formula	symmetry	system	theory	result
BaSrCeZrO6	P2_1, No. 4	temperature: 300	ML-r²SCAN	mean lattice thermal conductivity with one isotope of each element at 300 K by the Boltzmann equation in r2SCAN 1.70 W/(m K)
Ra3NiNb2O9	P1, No. 1	for T = 300 K	ML-r²SCAN+U	isotopically pure lattice thermal conductivity 3.4 W/(m K)
Cs4Cu3F10	C2	at 300 K	ML-r²SCAN	isotopically pure lattice thermal conductivity 0.74 W/(m K)
HfZrTeS5	Pm, No. 6	for T = 300 K	ML-r²SCAN+rVV10	isotopically pure lattice thermal conductivity 7.0 W/(m K)
Mg2Ga2S5	P-3m1, No. 164	-	ML-r²SCAN+rVV10	mean lattice thermal conductivity with one isotope of each element at 300 K by the Boltzmann equation in r2SCAN 10.1 W/(m K)
Cs3Al3Ag2F15	P2/m, No. 10	-	ML-r²SCAN	mean lattice thermal conductivity with one isotope of each element at 300 K by the Boltzmann equation in r2SCAN 0.82 W/(m K)
LiMg2ReN4	Pmn2_1, No. 31	for T = 300 K	ML-r²SCAN	isotopically pure lattice thermal conductivity 21.8 W/(m K)
MgTaO4	P2_1/c, No. 14	for T = 300 K	ML-r²SCAN	isotopically pure lattice thermal conductivity 6.2 W/(m K)
AlAsO4 (aluminum arsenate)	I4_1/amd, No. 141	-	ML-r²SCAN	mean lattice thermal conductivity with one isotope of each element at 300 K by the Boltzmann equation in r2SCAN 12.9 W/(m K)
TeS2O9	P-1, No. 2	-	ML-r²SCAN+rVV10	mean lattice thermal conductivity with one isotope of each element at 300 K by the Boltzmann equation in r2SCAN 1.48 W/(m K)
SbB7O12	P-1, No. 2	-	ML-r²SCAN	mean lattice thermal conductivity with one isotope of each element at 300 K by the Boltzmann equation in r2SCAN 2.21 W/(m K)
CrNbF6	P-1, No. 2	for T = 300 K	ML-r²SCAN+U	isotopically pure lattice thermal conductivity 2.85 W/(m K)
Cs3HS2O8	C2/m, No. 12	temperature: 300	ML-r²SCAN	mean lattice thermal conductivity with one isotope of each element at 300 K by the Boltzmann equation in r2SCAN 0.61 W/(m K)
Rb3In3RhO8	R-3m, No. 166	for T = 300 K	ML-r²SCAN	isotopically pure lattice thermal conductivity 4.6 W/(m K)
Li2Mg3SiP4	Ibam	temperature: 300	ML-r²SCAN	mean lattice thermal conductivity with one isotope of each element at 300 K by the Boltzmann equation in r2SCAN 3.18 W/(m K)
PbWO4	P21/c	at 300 K	ML-r²SCAN	isotopically pure lattice thermal conductivity 1.16 W/(m K)